Estimates, from a fitted model

# ML-estimated elastic constant C11 [GPa]; ML-estimated enthalpy of formation [eV/atom]
Li0.7Ni0.3: 59 -0.01
Fe0.89V1.11O3: 280 -2.16
Pd2SiO4: 190 -1.66
Co2GeSe4: 100 -0.39
Mo3Sb4.9Te2.1: 180 -0.19
Mg0.93Mn0.07O2H2: 150 -1.87
Ti3N4: 440 -1.55
Er0.06Tm0.94P: 200 -1.72
Gd3Hf2As3O16: 230 -2.93
Co1.9Ir0.1B: 390 -0.24
KRb2FeBr6: 26 -1.54
K3Sb7 (space group Im-3m): 26 -0.30
Bi1.9Sr0.1MgO4 (space group No. 139): 90 -1.78
C0.9Pb0.1: 490 0.37
KCl0.25Br0.75: 37 -2.10